crystal, theory, remark, barrier height ΦBn [eV]
TiRu on InAlAs2(110), ML-r2SCAN with HSE06 band edges, this method failed a lab check, 0.4
WB2 on β-Ga2O3(100), ML-r2SCAN with HSE06 band edges, this method failed a lab check, 0.3